Values estimated by a neural network for possibly hypothetical materials (not simulated directly)

Compound & Space group & Functional & Bulk modulus [GPa] \\
\hline
C2 S3 & Pnma & ML-r²SCAN+rVV10 & 21 \\
As2 In4 La2 Ni6 O18 P1 & C2 & ML-r²SCAN+U & 129 \\
As1 Bi2 Ca6 O1 & Fm$\bar{3}$m & ML-r2SCAN meta-GGA & 46 \\
ordered Ba$_{0.75}$Sr$_{0.25}$Bi$_4$ & P$\bar{4}$2m & ML-r2SCAN meta-GGA & 37 \\
NaCl-type KH & - & ML-r²SCAN+rVV10 & 15 \\
ordered MnAgTe$_{3.5}$Se$_{0.5}$ & P2$_1$ & ML-r²SCAN+rVV10 & 31 \\
Ge2 Pt1 & Pm & ML-r2SCAN meta-GGA & 121 \\
Zn5Cu3 & Cmmm & ML-r2SCAN meta-GGA & 124 \\
Hf1 Mn1 & C2/m & ML-r2SCAN meta-GGA & 90 \\
Th2NiRh3Si4 & P-4m2 & ML-r2SCAN meta-GGA & 171 \\
Bi2 Fe1 Ni1 O10 Th2 & P1 & ML-r²SCAN+U & 115 \\
ordered LaPd$_2$As$_{1.5}$P$_{0.5}$ & P$\bar{4}$m2 & ML-r2SCAN meta-GGA & 120 \\
Cu1 O6 Pd3 & Cmmm & ML-r2SCAN meta-GGA & 194 \\
Sc2 Ti4 Zn1 & P2$_1$2$_1$2$_1$ & ML-r2SCAN meta-GGA & 86 \\
C16H16O14Ge & P-1 & ML-r²SCAN+rVV10 & 17 \\
B2 Tc1 Zr3 & P$\bar{4}$3m & ML-r2SCAN meta-GGA & 166 \\